In place of calculations or measurements, all entries below give a machine-learned model's estimate of what the named method would yield. Some random noise has been added.

According to surrogate r2SCAN meta-GGA, the relaxed work of separation for the Ru(0001)/C-terminated tungsten carbide-structured WC(0001) boundary decorated with an amount of C equivalent to 0.46 ML (remark: not checked against measurements) equals about 3.1 J/m^2.
Result for a Br dopant on a P site adjacent to a Sc interstitial in 3C-gallium monophosphide, surrogate HSE06 hybrid DFT level, association energy for neutral defects (positive if bound): about 0.6 eV.
The surrogate r2SCAN meta-GGA data give the interfacial segregation energy for the Ag_i defect sitting between the CaGe film and the Ge(110) surface (remark: an idealized interface) as -0.8 eV.
With the surrogate r2SCAN meta-GGA functional, the impurity-modified work of separation for Ru(0001)/BaO-terminated cubic perovskite-structured BaZrO3(001) with H at 0.24 monolayer coverage between film and substrate (remark: not checked against measurements) works out to 0.6 J/m^2.
For As_C–Zr_i in 4H-silicon carbide, the binding energy (positive if they attract) (between neutral defects) expected from surrogate HSE06 hybrid DFT is about 1.0 eV.
Property: minimum segregation energy (interface minus semiconductor interior, at the most favourable site); system: a substitutional N atom at the SiGe(110) face beneath a layer of Zr5Ge3 (remark: an idealized interface); surrogate r2SCAN meta-GGA value: -4.5 eV.
Method: surrogate r2SCAN meta-GGA; property: dopant segregation energy (positive if the dopant prefers the semiconductor interior to every interface site); structure: the Li_i defect where Ta5Si3 meets Si(111) (remark: an idealized interface); value: -0.5 eV.
With exchange and correlation described by surrogate HSE06 hybrid DFT, the complex binding energy (energy cost of separating the pair) for neutral defects for a defect pair of an interstitial Na atom and a vacancy on the O sublattice in rutile germanium oxide (#136) is 1.0 eV.
